compound, symmetry, theory, reflectance at 650 nm [%]
La₆CGa₂N, "Fm3̄m, no. 225", ML-r²SCAN+rVV10, 55